Estimated by a model fitted to DFT

wurtzite GaN, 1NN complex of a single H interstitial with Cl occupying one N site
functional: ML-predicted HSE06
charge-conserving binding energy for Cl_N(+2) + H_i(+1) → Cl_N–H_i(+3): -0.79 eV

zinc-blende InP, 1NN complex of substitutional P on the In site with Cr at an interstitial site
functional: ML-predicted HSE06
binding energy, neutral complex from neutral partners: 1.21 eV

monoclinic ZrO2, Mo occupying one Zr site paired with the Ti_Zr substitutional defect at nearest-neighbour distance
functional: ML-HSE06
binding energy of the pair in charge state -1: 0.07 eV

zircon, ZrSiO4, cadmium replacing a silicon atom next to antimony replacing a silicon atom
functional: ML-estimated HSE06
binding energy (positive if they attract) (Cd_Si(-1) + Sb_Si(+1) → Cd_Si–Sb_Si(0)): 0.41 eV

3C-SiC, Mn_i defect as a nearest neighbour of the Na_Si substitutional defect
functional: estimated HSE06
neutral-state association energy: 3.96 eV

CuAu-I ordered InGaAs2 (space group P-4m2), interstitial F beside N replacing an As atom, an ordered alloy
functional: ML-HSE06
complex binding energy for total charge -1: 0.31 eV

beta-Si3N4, C on the Si sublattice in the first coordination shell of the Ca_Si substitutional defect
functional: estimated HSE06
pair binding energy (C_Si(0) + Ca_Si(0) → C_Si–Ca_Si(0)): 1.8 eV

diamond, Ru_C-C_i complex
functional: ML-estimated HSE06
binding energy (positive if they attract) (between neutral defects): 5.35 eV

wurtzite ZnO, Ge_Zn-H_i pair
functional: estimated HSE06
binding energy for E_F pinned at the valence band's top: -0.97 eV

cubic In2O3, single P atom replacing O directly beside one Ga atom in place of a host In atom
functional: ML-predicted HSE06
binding energy with the Fermi level at mid-gap: 1.11 eV

bulk 2H-WSe2, Nb occupying one W site directly beside one C atom in an interstitial position
functional: estimated HSE06
pair binding energy for a Fermi level at the valence band's top: 1.15 eV

α-quartz SiO2, Zn_Si substitution next to interstitial O
functional: ML-HSE06
binding energy with the Fermi level at mid-gap: 0.76 eV